A fitted model's guesses for real and hypothetical materials (not simulated directly).

ML-r2SCAN run on SnV4O12 (C2), Sn and V on each other's sites, charge: 0 finished: close anti-site pair energy = 1.86 eV
ML-r2SCAN and r2SCAN+rVV10 run on hexagonal Te2W3Se5S5 (P-6c2) finished: optical dielectric constant = 10.0
ML-r2SCAN run on orthorhombic K4HfS4 (Amm2) finished: total (electronic + ionic) dielectric constant = 6.51
ML-r2SCAN with HSE06 band edges run on rhombohedral Al3RhS6 (R-3), Va_{Rh} (remark: further charges may be stable) finished: transition level ε(−1/0) measured from the VBM = 0.74 eV
ML-r2SCAN+rVV10 run on Mg4BeO5 (C2/m), (10-1) surface finished: IP = 5.35 eV
ML-r2SCAN+rVV10 run on triclinic (NH4)4Rb4NaCa6AlF24 (P-1) finished: K_0 = 41.9 GPa
ML-r2SCAN+rVV10 run on CuRuF6 (P-1), (100) surface finished: IP = 7.33 eV
ML-r2SCAN run on tetragonal Ba3GaAl4 (I4/mcm) finished: K_0 = 33.3 GPa
ML-r2SCAN with HSE06's shift run on amorphous SiBTaSrON (15.7 at.% Si, 9.7 at.% B, 9.3 at.% Ta, 2.6 at.% Sr, 43.8 at.% O and 18.8 at.% N) (remark: a learned potential made the glass; this method failed a lab check) finished: estimated band gap energy by the Tauc method = 3.95 eV
ML-r2SCAN+rVV10 with HSE06 band edges run on hexagonal Ti2AlC(0001) on top of orthorhombic silver copper sulfide (010) (remark: this method failed a lab check) finished: n-type Schottky barrier = 0.43 eV
an ML model of the study of a defect (r2SCAN, against HSE06's band edges) run on cubic BeIr2S4 (Fd-3m), H_{i} (remark: further charges may be stable) finished: mid-gap defect formation energy in the most favourable chemical-potential limit = 2.11 eV
an ML model of a dielectric-dependent hybrid with spin–orbit coupling run on Y0.5Bi0.5Al0.75Sc0.25O3/Bi0.5La0.5InO3 heterojunction grown on LaAl0.75In0.25O3(001) (remark: this method failed a lab check) finished: conduction band offset (La0.5Bi0.5InO3 relative to Y0.5Bi0.5Al0.75Sc0.25O3) = -0.07 eV
ML-r2SCAN+rVV10 run on monoclinic GaAsN3 (C2/m) finished: total (electronic + ionic) dielectric constant = 10.8
ML-r2SCAN+rVV10 run on tetragonal TlFeSbPO6 (I4mm), temperature: 300 K finished: lattice thermal conductivity without isotope scattering = 1.43 W/mK
ML-r2SCAN run on rhombohedral Zr2Os3Sb2 (R3m) finished: high-frequency dielectric constant ε_∞ (r2SCAN) = 22.2
ML-r2SCAN+U+rVV10 on a learned potential's paths run on orthorhombic Rb2NaCoCl6 (Immm), Na hopping between interstitial positions, ion charge: 1, path: the easiest finished: E_m = 0.39 eV